Estimated by a model fitted to DFT

| compound | space group | case | functional | remark | result |
|---|---|---|---|---|---|
| monoclinic ZrO2 | - | tungsten at a zirconium site paired with a copper interstitial | ML-HSE06 | shallow levels aren't counted | transition level above valence band (-1/-2) 4.91 eV |
| monoclinic HfO2 | P21/c | Ni_i defect directly beside a vacancy left by a missing O atom | ML-predicted HSE06 | shallow levels aren't counted | transition level above valence band (+3/+2) 2.22 eV |
| zinc-blende GaP | - | Te on P's site next to Zr on Ga's site | ML-HSE06 | shallow levels aren't counted | position of the +2/+1 level above the VBM 1.26 eV |
| wurtzite AlN | P63mc | interstitial N in the first coordination shell of a single Na atom replacing Al | ML-estimated HSE06 | shallow levels aren't counted | thermodynamic +1/0 level above the valence band 1.28 eV |
| hexagonal La2O3 | - | nearest-neighbor pair of Zn in place of one La atom and a Hf_La substitution | ML-predicted HSE06 | shallow levels aren't counted | transition level above valence band (+1/0) 0.77 eV |
| anatase TiO2 | I41/amd | Re at a Ti site next to a Na interstitial | estimated HSE06 | shallow levels aren't counted | +2/+1 level, VBM-referenced 3.46 eV |
| cuprite Cu2O | - | Ga_O substitution paired with S substituting for O | ML-predicted HSE06 | shallow levels aren't counted | +3/+1 ionization level above the VBM 0.21 eV |
| silicon | - | Se substituting for Si as a nearest neighbour of Cl occupying one Si site | ML-predicted HSE06 | shallow levels aren't counted | +2/+1 ionization level above the VBM 0.51 eV |
| β-Ga2O3 | - | Ti at the Ga position complexed with an interstitial vanadium atom | surrogate DFT-HSE06 | shallow levels aren't counted | double donor level (+2/+1) above Ev 3.2 eV |
| SiGe, ordered as zinc blende (the real alloy is random) | - | Ta on Ge's site next to interstitial Si | surrogate HSE06 | shallow levels aren't counted | ε(+1/0) above the valence band maximum 0.94 eV |
| alpha-quartz GeO2 | - | Hf_Ge-In_Ge complex | surrogate HSE06 | shallow levels aren't counted | thermodynamic +1/0 level above the valence band 0.65 eV |
| bulk 2H-WSe2 | - | Sn_W substitutional defect directly beside a single Ta atom replacing W | ML-HSE06 | shallow levels aren't counted | (-2/-3) level measured from the valence band maximum 1.13 eV |
| cubic BAs | - | N_As-N_As pair | ML-estimated HSE06 | shallow levels aren't counted | -1/-2 level, VBM-referenced 1.69 eV |
| HfZrO4 | Pc | Zn at a site normally held by Hf paired with a vacant Hf site at nearest-neighbour distance, an ordered alloy | estimated HSE06 | shallow levels aren't counted | E(-2/-3) − E_VBM 1.99 eV |
| ZnTe | F-43m | Cl_Te-Zr_Zn pair | ML-HSE06 | shallow levels aren't counted | (+3/+1) level measured from the valence band maximum 0.72 eV |
| α-Al2O3 | - | single C atom replacing Al with the N interstitial as its nearest neighbour | estimated HSE06 | shallow levels aren't counted | position of the +2/0 level above the VBM 2.45 eV |